Surrogate-model predictions

diamond-cubic Ge [Fd-3m], F at an interstitial site as a nearest neighbour of Te substituting for Ge
functional: estimated HSE06
E_B (neutral): 1.54 eV

4H-SiC, S_C substitution beside substitutional chlorine on the carbon sublattice
functional: ML-estimated HSE06
energy released by the reaction Cl_C(0) + S_C(+1) → Cl_C–S_C(+1): 0.85 eV

SiGe, 0 state of interstitially diffusing Be, ordered zinc-blende
functional: surrogate r2SCAN
energy barrier for diffusion (excluding formation): 0.68 eV

zinc-blende InP, S atom at an interstitial site, q = +2
functional: estimated r2SCAN
migration barrier: 1.29 eV

θ-Al2O3, Nb_Al-O_i complex
functional: ML-HSE06
remark: shallow levels aren't counted
transition level above valence band (-1/-2): 5.6 eV

cubic ZnS, Si occupying one S site immediately neighbouring Mo substituting for Zn
functional: surrogate HSE06
binding energy associated with Mo_Zn(+1) + Si_S(0) → Mo_Zn–Si_S(+1): 1.44 eV

YF3 [Pnma], Se migration by the interstitial mechanism, orthorhombic, charge -2
functional: surrogate r2SCAN
hopping barrier for long-range diffusion: 0.98 eV

monoclinic HfO2, nearest-neighbour pair of one W atom in place of a host Hf atom and Be at a site normally held by Hf
functional: ML-estimated HSE06
remark: shallow levels aren't counted
-2/-3 charge-state transition energy above the VBM: 5.31 eV

HfZrO4 [Pc], nearest-neighbor pair of Ga replacing a Zr atom and Cd on the Hf site, an ordered alloy
functional: surrogate HSE06
binding energy (positive if they attract) (between neutral defects): 0.8 eV

silicon, interstitial Ni atom directly beside a single Si vacancy
functional: estimated HSE06
remark: shallow levels aren't counted
transition level above valence band (-1/-2): 0.97 eV

sinoite (Si2N2O), C on N's site next to Na on Si's site
functional: ML-HSE06
remark: shallow levels aren't counted
-1/-2 ionization level above the VBM: 2.66 eV

cubic BN, mobile interstitial Ru in the +1 charge state
functional: ML-r2SCAN
migration barrier: 1.79 eV